Estimated by a model fitted to DFT

Task: estimate the ML-estimated HSE06 result for W on Hf's site next to interstitial O in HfO2 (Pca21).
Answer: binding energy (positive if they attract) (W_Hf(-4) + O_i(-2) → W_Hf–O_i(-6)) -0.12 eV

Task: estimate the estimated r2SCAN result for I migration by the vacancy mechanism in SiC (F-43m) (3C, on Si's site, paired with a vacancy of Si, charge -1).
Answer: migration energy 4.5 eV

Task: estimate the estimated r2SCAN result for Ta_Al with a neighbouring V_Al [-1] in Al2O3 (C2/m) (θ-phase).
Answer: migration barrier 2.8 eV